# Surrogate-model predictions for materials that may not exist (not calculations)

Cu2GeO3 (Cmc21), (110) surface
functional: ML-DFT-r2SCAN
E_surf: 0.5 J m⁻²

ThZn2Ge2 (I4/mmm), (103) surface
functional: ML-DFT-r2SCAN
E_surf: 0.6 J m⁻²

Ru₂NbNi(001) (I4/mmm)
functional: ML-DFT-r2SCAN
E_surf: 2.7 J m⁻²

ZrCuC(031) (Pnma)
functional: ML-DFT-r2SCAN
E_surf: 1.9 J m⁻²